Estimated by a model fitted to DFT

{"formula": "Si-I", "case": "nearest-neighbor pair of a silicon interstitial and phosphorus on the silicon site", "xc": "ML-estimated HSE06", "remark": "shallow levels aren't counted", "ε(+1/0) − E_V [eV]": 0.44}
{"formula": "monoclinic ZrO2", "case": "C substituting for Zr in the first coordination shell of the O vacancy", "xc": "ML-HSE06", "remark": "shallow levels aren't counted", "ε(-3/-4) referenced to the valence band edge [eV]": 4.9}
{"formula": "wurtzite GaN", "case": "K_Ga substitutional defect adjacent to a single Cd atom replacing Ga", "xc": "ML-estimated HSE06", "remark": "shallow levels aren't counted", "+1/0 ionization level above the VBM [eV]": 0.37}
{"formula": "zinc-blende ZnTe", "case": "substitutional Na on the Zn sublattice paired with Si in place of one Te atom", "xc": "surrogate HSE06", "remark": "shallow levels aren't counted", "-1/-3 ionization level above the VBM [eV]": 1.25}
{"formula": "rhombohedral YOF", "case": "+1 state of interstitial Nb atoms", "xc": "ML-predicted r2SCAN", "migration energy [eV]": 1.75}
{"formula": "alpha-quartz SiO2", "sg": "P3221", "case": "substitutional N on the O site as a nearest neighbour of one Al atom in place of a host Si atom", "xc": "estimated HSE06", "remark": "shallow levels aren't counted", "ε(+2/+1) measured down from the conduction band edge [eV]": 6.88}
{"formula": "germanium", "case": "nearest-neighbor pair of an O_i interstitial and a Be_i interstitial", "xc": "ML-HSE06", "binding energy (positive if they attract) (Be_i(+2) + O_i(0) → Be_i–O_i(+2)) [eV]": 0.58}
{"formula": "4H-SiC", "case": "Ta interstitial [+2]", "xc": "surrogate r2SCAN", "migration energy [eV]": 2.46}
{"formula": "HfZrO4", "sg": "Pc", "case": "single Zr interstitial next to substitutional Sc on the Hf site, an ordered alloy", "xc": "ML-estimated HSE06", "binding energy of the -2 complex [eV]": 0.22}
{"formula": "bulk hexagonal BN", "case": "B on N's site next to interstitial Cr", "xc": "estimated HSE06", "remark": "shallow levels aren't counted", "+2/+1 charge-state transition energy above the VBM [eV]": 0.72}
{"formula": "rutile TiO2", "case": "one Cl atom in an interstitial position directly beside Ca occupying one Ti site", "xc": "ML-HSE06", "binding energy (positive if they attract) (between neutral defects) [eV]": 1.97}
{"formula": "alpha-Al2O3", "sg": "R-3c", "case": "As_Al-Ga_Al complex", "xc": "ML-estimated HSE06", "binding energy (positive if they attract) (As_Al(-2) + Ga_Al(-2) → As_Al–Ga_Al(-4)) [eV]": -0.56}
{"formula": "argutite (GeO2)", "case": "complex of an extra, interstitial H atom and a Li_i interstitial", "xc": "estimated HSE06", "remark": "shallow levels aren't counted", "position of the +2/0 level above the VBM [eV]": 3.61}
{"formula": "ferroelectric orthorhombic HfO2", "case": "W replacing a Hf atom paired with Zr at a Hf site", "xc": "ML-HSE06", "energy lowering upon pairing, W_Hf(-1) + Zr_Hf(0) → W_Hf–Zr_Hf(-1) [eV]": 0.02}
{"formula": "cubic Sc2O3", "sg": "Ia-3", "case": "Li_Sc-Mn_i pair", "xc": "ML-predicted HSE06", "remark": "shallow levels aren't counted", "transition level below conduction band (+1/0) [eV]": 3.08}
{"formula": "rhombohedral LaAlO3", "sg": "R-3c", "case": "Br substituting for O adjacent to substitutional Ge on the Al site", "xc": "ML-HSE06", "charge-conserving binding energy for Br_O(+1) + Ge_Al(+1) → Br_O–Ge_Al(+2) [eV]": -0.09}